Estimated by a model fitted to DFT

We ran ML-hybrid DFT (HSE06) on the complex formed by a K dopant on a Ga site and a H interstitial defect (K$_{\mathrm{Ga}}$–H$_{\mathrm{i}}$) in zinc-blende gallium phosphide (#216) and found that its pairing energy (neutral defects, > 0 is attractive) is 2.38 eV.

We ran surrogate hybrid DFT (HSE06) on As on N's site next to Hf on Al's site in wurtzite AlN (P63mc) and found that its pairing energy (Fermi level at the conduction band minimum, > 0 is attractive) is 0.75 eV.

When the complex formed by a Mg dopant on a Si site and a Mo dopant on a Si site (Mg$_{\mathrm{Si}}$–Mo$_{\mathrm{Si}}$) in sinoite (disilicon dinitride oxide) is calculated with estimated hybrid DFT (HSE06), the pairing energy (Mg$_{\mathrm{Si}}^{-1}$ + Mo$_{\mathrm{Si}}^{+2}$ -> (Mg$_{\mathrm{Si}}$-Mo$_{\mathrm{Si}}$)$^{+1}$, > 0 is attractive) is 1.97 eV.

When the complex formed by a Ba dopant on a Hf site and a Li dopant on a Hf site (Ba$_{\mathrm{Hf}}$–Li$_{\mathrm{Hf}}$) in m-hafnium oxide is calculated with ML-hybrid DFT (HSE06), the pairing energy (Ba$_{\mathrm{Hf}}^{-2}$ + Li$_{\mathrm{Hf}}^{-1}$ -> (Ba$_{\mathrm{Hf}}$-Li$_{\mathrm{Hf}}$)$^{-3}$, > 0 is attractive) is 1.66 eV.

We ran ML-hybrid DFT (HSE06) on the complex formed by B on a lattice site and a K interstitial defect (B$_{\mathrm{C}}$–K$_{\mathrm{i}}$) in cubic diamond (carbon) and found that its pairing energy (B$_{\mathrm{C}}^{-1}$ + K$_{\mathrm{i}}^{+1}$ -> (B$_{\mathrm{C}}$-K$_{\mathrm{i}}$)$^{0}$, > 0 is attractive) is 1.24 eV.

When the complex formed by a vacancy and a Ni interstitial defect (v$_{\mathrm{Ge}}$–Ni$_{\mathrm{i}}$) in diamond-cubic germanium is calculated with ML-hybrid DFT (HSE06) (remark: shallow levels aren't counted), the (0/-1) acceptor level above the valence band is 0.14 eV.

When the complex formed by a Li dopant on a W site and an Y dopant on a W site (Li$_{\mathrm{W}}$–Y$_{\mathrm{W}}$) in tungstenite (tungsten disulfide) (#194) is calculated with surrogate hybrid DFT (HSE06), the pairing energy (Fermi level at the valence band maximum, > 0 is attractive) is 1.67 eV.

When the In–vacancy pair moving on the Nb sublattice in bcc niobium (#229) is calculated with estimated DFT (r2SCAN), the migration barrier is 1.02 eV.